Predictions of a model fitted to DFT for possibly hypothetical materials (not simulated directly):

- film of NbSb2 (001) (C2/m) on Ta2O5 (100) (C2/c): ML-r2SCAN+rVV10 with HSE06 band edges (remark: this method failed a lab check) Schottky barrier to the valence band 4.23 eV
- orthorhombic Cs6Te2Se (Immm): ML-r2SCAN+rVV10 me* (DOS) 0.34 m0
- hexagonal ScInCoRhAu2 (P6/mmm): ML-r2SCAN real dielectric function ε1(633 nm) -1.4
- monoclinic KZrTlBr2F4 (Cm): ML-r2SCAN+rVV10 shifted to the HSE06 gap optical birefringence (λ → ∞) 0.115
- orthorhombic Sc2HfNi4Ge2Si2 (Immm): ML-r2SCAN real dielectric function ε1(633 nm) 5.0
- triclinic YZn4Ge2 (yttrium zinc germanide) (P1): ML-r2SCAN ε2 at 633 nm 30.2
- V4C2PS (P-6m2): ML-r2SCAN magnetic energy difference ΔE = E_other − EFM (lowest-energy other order) -2 meV per magnetic atom
- GeS (100) (Pnma) deposited on BeS (110) (F-43m), lattice match 3: ML-r2SCAN+rVV10 potential step due to the interface dipole 0.05 eV